Estimates, from a fitted model

ML-estimated enthalpy of formation ΔH_f [eV/atom]
Ta2In | -0.04
CeTa4Al2Rh2 | -0.47
Sn2Bi2S5 | -0.44
LuNi3 | -0.41
CuIn2Mg | -0.14
cubic Cu0.184Ag0.736Co2.07S4 (Fd-3m, #227) | -0.45
cubic Ti2FeAg (Pm-3m, #221) | -0.09
CsNdF4 | -3.9
Be4Eu (Immm) | -0.06
K4Hg3Pd2Cl18 | -1.2
rhombohedral LiWO2 (R3, #146) | -1.9
SnAu2 | -0.12
monoclinic potassium tetrabromogallate (P2_1/c, #14) | -1.4
H2CO3 | -1.2
Na2TiH2SeO7 | -1.8
B2La3 | -0.27
K3MoN3 | -0.48
S3P2 | -0.25
TiPdCl6 | -1.3
K3ReO5 | -2.0
gallium trihydride | 0.17
LaFe2 | 0.00
Cr5Ge3 | -0.12
tetragonal Zr3SiO8 (I-42m, #121) | -3.6
Mo4C3 | -0.18
LiCdN | -0.21
Rb3C(PO4)2 | -2.4
BeSiS3 | -1.0
cubic Ti0.5Y0.5H1.5 (Fm-3m, #225) | -0.60
TlIO2F2 | -1.1
PtPb2 | -0.24
CsCe3Fe2Sb13 | -0.56